Rough figures, taken from calculations and perturbed at random

{"compound": "Si-I", "system": "Ga_Si-H_i pair", "method": "approximate HSE06", "complex binding energy for total charge 0 [eV]": 1.29}
{"compound": "monoclinic HfO2", "system": "nearest-neighbor pair of a W atom occupying a Hf site and a Si atom occupying a Hf site", "method": "approximate HSE06", "position of the -1/-2 level above the VBM [eV]": 4.4}
{"compound": "α-quartz SiO2", "system": "Mg on Si's site next to interstitial H", "method": "approximate HSE06", "remark": "Mg_Si–H_i(-3) is lower with its parts further apart; the host may rearrange around Mg_Si–H_i(-3); Mg_Si–H_i(-3) may not be converged", "(-1/-3) level measured from the valence band maximum [eV]": 7.65}
{"compound": "4H-SiC", "space_group": "P63mc", "system": "Ge on Si's site next to a vacancy of C", "method": "approximate HSE06", "binding energy (positive if they attract) (Ge_Si(0) + v_C(+2) → Ge_Si–v_C(+2)) [eV]": 0.97}
{"compound": "hexagonal La2O3", "system": "1NN complex of interstitial H with Ge at a site normally held by La", "method": "approximate HSE06", "remark": "the host may rearrange around Ge_La–H_i(-2); some electrons of Ge_La–H_i(-3) may be the host's own; the host may rearrange around Ge_La–H_i(-3)", "ε(-2/-3) measured down from the conduction band edge [eV]": -0.09}
{"compound": "alpha-Al2O3", "space_group": "R-3c", "system": "C on Al's site next to a vacancy of Al", "method": "approximate HSE06", "remark": "C_Al–v_Al(-5) may not be converged; the host may rearrange around C_Al–v_Al(-7); C_Al–v_Al(-7) may not be converged", "-5/-7 transition level relative to the CBM (downward) [eV]": 0.81}
{"compound": "quartz-type GeO2", "system": "P substituting for Ge immediately neighbouring Hf substituting for Ge", "method": "approximate HSE06", "energy gain upon Hf_Ge(0) + P_Ge(+1) → Hf_Ge–P_Ge(+1) [eV]": 0.47}
{"compound": "β-Ga2O3", "space_group": "C2/m", "system": "Al_Ga-Fe_Ga pair", "method": "approximate HSE06", "binding energy of the neutral pair [eV]": -0.5}
{"compound": "BN", "system": "interstitially diffusing Au in charge state -1, zinc-blende", "method": "approximate HSE06", "migration barrier (in all three dimensions) [eV]": 5.7}
{"compound": "monoclinic ZrO2", "system": "extra F atom between lattice sites with substitutional F on the O site as its nearest neighbour", "method": "approximate HSE06", "remark": "F_O–F_i can rearrange into a lower defect", "position of the 0/-1 level above the VBM [eV]": 4.8}
{"compound": "periclase (MgO)", "system": "Ti on Mg's site next to interstitial H", "method": "approximate HSE06", "E_B (neutral) [eV]": 2.09}
{"compound": "HfSiO4", "space_group": "I41/amd", "system": "first-neighbour pair formed by a single P atom replacing Si and substitutional La on the Hf site", "method": "approximate HSE06", "+1/0 ionization level above the VBM [eV]": -0.15}
{"compound": "wurtzite AlN", "system": "Zn on Al's site next to Zr on Al's site", "method": "approximate HSE06", "transition level above valence band (0/-1) [eV]": 5.1}
{"compound": "zinc-blende SiGe", "system": "B on Ge's site next to B on Si's site, an ordered alloy", "method": "approximate HSE06", "remark": "B_Si(-1) can rearrange into a lower defect", "reaction energy gain for B_Ge(-1) + B_Si(-1) → B_Ge–B_Si(-2) [eV]": -1.04}
{"compound": "GaAs", "space_group": "F-43m", "system": "B interstitial, q = -1, zinc-blende", "method": "approximate r2SCAN", "migration barrier (in all three dimensions) [eV]": 0.28}